Surrogate-model predictions

1. hexagonal NbN(10-10)/cubic Ca(111) junction: ML-predicted r²SCAN+rVV10 ideal work of separation 2.4 J/m²